Neural-network predictions for materials that may not exist (not simulated directly):

According to ML-r2SCAN+U+rVV10, EuCrO3 (space group Pnma) has a K_0 of 196 GPa.
According to ML-r2SCAN, the Pd2NbIn (331) surface (space group Fm-3m) has a vacuum work function of 4.55 eV.
According to ML-HSE06, C14H10CuF4O6S2 (space group P-1) has a predicted E_g of 3.57 eV.
At the ML-r2SCAN level, La3ZrTe8Pd2 (space group P4/mmm) shows a shear modulus G of 24.7 GPa.
At the ML-r2SCAN+rVV10 level, the (100) surface of Cs5Y12Rh8C15 (space group P21) shows a surface energy σ of 0.28 J m-2.
According to ML-r2SCAN, a dilute solid solution of zirconium in Ti (space group P63/mmc) has a solution enthalpy referenced to the pure solute element of 0.32 eV.
According to ML-r2SCAN, the largely disordered Sc3Nb/a-ZrO2 interface (remark: a learned potential made the glass; this method failed a lab check) has an effective workfunction Φ_eff of 3.50 eV.
At the ML-r2SCAN level, the Pd2AgAu (110) surface (space group P4/mmm) shows a vacuum work function of 4.96 eV.